| Compound | Symmetry | Theory | Adsorption energy of H by r2SCAN [eV] |
|---|---|---|---|
| Sc2Ag(001) surface | I4/mmm | ML-r²SCAN | -1.0 |